Estimates for ideal, clean interfaces

| Crystal | Method | Remark | Work of separation [J m-2] |
|---|---|---|---|
| SnSe(010) [Cmcm]/Ba2SnO4(001) stack | ML-r²SCAN+rVV10 | - | 0.67 |
| Nb3B2(110)/Ho2O2Se(0001) stack | ML-r²SCAN+rVV10 | this method failed a lab check: work of separation | 2.24 |